Update: V2Ge2Mn ML-estimated Vickers hardness is 5.2 GPa.